Predictions of a model fitted to DFT for real and hypothetical materials:

formula & symmetry & system & method & remark & result \\
\hline
amorphous La0.7Ga0.3O1.5 on GaAs & - & - & ML-r²SCAN with hybrid band edges & a learned potential made the glass; this method failed a lab check & electron barrier 1.75 eV \\
Sr2NiNbO6 & I4/m & - & ML-r²SCAN+U & - & hole mass 0.86 m_e \\
triclinic La5PmY11AlO27 & P1, No. 1 & - & ML-r²SCAN & - & hole mass 6.3 m_e \\
tetragonal BaPr2Po2F4 & I4/mmm, No. 139 & (001)-oriented surface & ML-r²SCAN & 4f levels left out & ionization potential 5.38 eV \\